{"formula": "amorphous Si80La20 oxynitride with 5% N", "xc": "an ML model of a learned potential", "mass per unit volume [g/cm3]": 3.1}
{"formula": "GaSr3As3", "sg": "No. 62", "xc": "ML-r2SCAN+rVV10", "bulk modulus B [GPa]": 44}
{"formula": "Ag5Cs15S2O6F4(101) slab", "sg": "No. 87", "xc": "ML-DFT (r2SCAN)", "surface energy per unit area [J/m2]": 0.2}
{"formula": "junction between Ca0.5Pb0.5Zr0.5Hf0.5O3 and YIn0.75Al0.25O3 grown on Ca0.5Pb0.5Zr0.5Hf0.5O3(001)", "xc": "an ML model of a dielectric-dependent hybrid with spin–orbit coupling", "remark": "this method failed a lab check", "valence band lineup (Ca0.5Pb0.5Zr0.5Hf0.5O3 measured from YAl0.25In0.75O3) [eV]": 0.9}
{"formula": "a-Al2O3 with a Ti3Pd overlayer, with 2 interfacial O atoms per nm²", "xc": "ML-DFT (r2SCAN)", "remark": "a learned potential made the glass; this method failed a lab check", "gate electrode EWF [eV]": 3.8}
{"formula": "SC2(100) slab", "sg": "No. 26", "case": "from the bulk band edges", "xc": "ML-hybrid DFT (HSE06)", "ionization potential (IP) [eV]": 6.2}
{"formula": "amorphous As25Ge9S42Se24", "xc": "an ML model of a learned potential", "mass per unit volume [g/cm3]": 3.3}
{"formula": "amorphous Ge5Sb27Te49Se19", "xc": "ML-r2SCAN+rVV10", "remark": "a learned potential made the glass", "density (d) [g/cm3]": 5.6}
{"formula": "GaAu3V2(10-10) slab", "sg": "No. 194", "xc": "ML-RPBE", "hydrogen adsorption energy calculated with the RPBE functional [eV]": -0.1}
{"formula": "In0.125Ga0.875As0.125Sb0.875/AlAs0.25Sb0.75 on InP(001)", "xc": "ML-HSE06 with spin–orbit coupling", "remark": "this method failed a lab check", "conduction band lineup (AlAs0.25Sb0.75 measured from In0.125Ga0.875As0.125Sb0.875) [eV]": 0.1}
{"formula": "amorphous SiO2/HfO2 with an oxide layer of 50% Ba and 50% Pb", "xc": "ML-DFT (r2SCAN)", "remark": "a learned potential made the glass; this method failed a lab check; the HfO2 is largely crystalline", "threshold voltage shift ΔVth [V]": -1.23}
{"formula": "LuB2/InAlAs2 (110) Schottky contact", "xc": "ML-DFT (r2SCAN)", "interfacial energy per unit area (γ_int) [J/m2]": 1.0}
{"formula": "Ga2V5Ge8N2", "sg": "No. 140", "xc": "ML-DFT (r2SCAN)", "plasma energy ħω_p [eV]": 2.1}
{"formula": "junction between Ge0.90625Si0.09375 and Sn0.125Si0.875 grown on Si0.34375Ge0.65625(001)", "xc": "ML-HSE06 with spin–orbit coupling", "remark": "this method failed a lab check", "valence band lineup (Si0.09375Ge0.90625 measured from Si0.875Sn0.125) [eV]": 0.5}
{"formula": "K8N2Te", "sg": "No. 109", "case": "F_Te defect", "xc": "ML-hybrid DFT (HSE06)", "remark": "further charges may be stable", "(+1/0) defect level above the top of the valence band [eV]": 0.9}
{"formula": "Li2Se (111)/BaSnO3 (100) interface", "xc": "ML-r2SCAN+rVV10 with HSE06 band edges", "valence band lineup (Li2Se measured from BaSnO3) [eV]": 1.6}
{"formula": "Sb (0001) contact to ML PdS2", "xc": "ML-r2SCAN+rVV10", "unrelaxed W_sep [J/m2]": 0.3}
{"formula": "junction between BaTi0.25Hf0.75O3 and La0.5Y0.5Al0.25Sc0.75O3 grown on Ba0.5Pb0.5SnO3(001)", "xc": "an ML model of a dielectric-dependent hybrid with spin–orbit coupling", "remark": "this method failed a lab check", "valence band lineup (BaHf0.75Ti0.25O3 measured from La0.5Y0.5Al0.25Sc0.75O3) [eV]": -0.2}
{"formula": "Al3(AsO4)2F3·7H2O", "sg": "No. 2", "xc": "ML-r2SCAN+rVV10", "me* [m_0]": 0.6}
{"formula": "NbMgBeO6As", "sg": "No. 14", "xc": "ML-hybrid DFT (HSE06)", "predicted band gap [eV]": 4.4}
{"formula": "Au14PbNi7Mg7", "sg": "No. 123", "xc": "ML-hybrid DFT (HSE06)", "predicted band gap [eV]": 0.0}
{"formula": "monolayer MoSe2 on Td-MoTe2", "xc": "ML-r2SCAN+rVV10", "unrelaxed W_sep [J/m2]": 0.3}
{"formula": "amorphous 48.2Al2O3·33.6La2O3·18.2MgO", "xc": "ML-r2SCAN+rVV10", "remark": "a learned potential made the glass", "tensile modulus [GPa]": 100}
{"formula": "Rh4InSc2Mg(10-10) slab", "sg": "No. 164", "xc": "ML-DFT (r2SCAN)", "surface energy per unit area [J/m2]": 1.7}